Machine-learning estimates for possibly hypothetical materials (not simulated directly):

Task: estimate the ML-r2SCAN+rVV10 with HSE06 band edges result for orthorhombic PtO₂(010)/orthorhombic Sc₂S₃(001).
Answer: valence band offset E_v(PtO₂) − E_v(Sc₂S₃) -0.56 eV

Q: What does ML-r2SCAN+rVV10 with HSE06 band edges give for Fddd RuGa2(111) on P212121 ZnO2H2(101)?
A: The valence band offset E_v(RuGa₂) − E_v(ZnO₂H₂) is 4.08 eV.

Q: What does ML-r2SCAN+rVV10 with HSE06 band edges give for cubic KMgF₃(100)/tetragonal Ag₂ZnSnS₄(001)?
A: The valence band offset E_v(KMgF₃) − E_v(Ag₂ZnSnS₄) is -3.88 eV.

Q: What does ML-r2SCAN+rVV10 with HSE06 band edges give for tetragonal CuGaTe₂(110)/cubic Si(100)?
A: The valence band offset E_v(CuGaTe₂) − E_v(Si) is 0.06 eV.

Task: estimate the ML-r2SCAN+rVV10 with HSE06 band edges result for tetragonal Si₃Ge(112) [diamond structure (110)]/cubic ZrOS(110).
Answer: valence band offset E_v(Si₃Ge) − E_v(ZrOS) 2.39 eV

Q: What does ML-r2SCAN+rVV10 with HSE06 band edges give for cubic Si(100)/rhombohedral NaRhO₂(101̄4)?
A: The valence band offset E_v(Si) − E_v(NaRhO₂) is 1.05 eV.

Q: What does ML-r2SCAN+rVV10 with HSE06 band edges give for Fm-3m SrS(100) on Pnma LaFeO3(100)?
A: The valence band offset E_v(SrS) − E_v(LaFeO₃) is 1.02 eV.

Task: estimate the ML-r2SCAN+rVV10 with HSE06 band edges result for Pnma Sr3GeO(010) on R-3c Al2O3(0001).
Answer: valence band offset E_v(Sr₃GeO) − E_v(Al₂O₃) 5.46 eV

Task: estimate the ML-r2SCAN+rVV10 with HSE06 band edges result for cubic GaSb(110)/tetragonal SrHfO₃(100), lattice match 2.
Answer: valence band offset E_v(GaSb) − E_v(SrHfO₃) 3.10 eV

Task: estimate the ML-r2SCAN+rVV10 with HSE06 band edges result for orthorhombic InVO₄(010)/trigonal SiO₂(011̄1), lattice match 2.
Answer: valence band offset E_v(InVO₄) − E_v(SiO₂) 0.05 eV

Task: estimate the ML-r2SCAN+rVV10 with HSE06 band edges result for Ia-3 In2O3(100) on I-42d CuGaS2(101).
Answer: valence band offset E_v(In₂O₃) − E_v(CuGaS₂) -2.04 eV

Task: estimate the ML-r2SCAN+rVV10 with HSE06 band edges result for orthorhombic Si₂N₂O(110)/cubic BaSnO₃(100).
Answer: valence band offset E_v(Si₂N₂O) − E_v(BaSnO₃) 0.76 eV